the KNb<sub>0.5</sub>Ta<sub>0.5</sub>O<sub>3</sub>/Ag<sub>0.5</sub>Na<sub>0.5</sub>TaO<sub>3</sub> interface grown on PbSnO<sub>3</sub>(001) was studied in an ML model of a dielectric-dependent hybrid + SOC (remark: this method failed a lab check), where its E<sub>v</sub>(KTa<sub>0.5</sub>Nb<sub>0.5</sub>O<sub>3</sub>) - E<sub>v</sub>(Na<sub>0.5</sub>Ag<sub>0.5</sub>TaO<sub>3</sub>) equals -0.21 eV.
Sm on Au's site in K5AuP2 (space group P63/mmc) was studied in ML-DD-RSH-CAM (remark: further charges may be stable; 4f levels left out), where its E(+1/0) - E<sub>VBM</sub> equals 1.10 eV.
Within ML-r²SCAN, a (100)-oriented YTa<sub>44</sub>B<sub>90</sub> surface (space group C2/m, No. 12) is found to have a workfunction of 4.44 eV.
the CaMoO<sub>4</sub>(001)–NiAl(110) interface was studied in ML-r2SCAN+rVV10 with HSE06 band edges, where its electron barrier height equals 0.53 eV.